Surrogate-model predictions for possibly hypothetical materials (not simulated directly):

[ML-r2SCAN meta-GGA] GeBi4S8 [I-4m2]: c-axis electron effective mass = 0.68 m0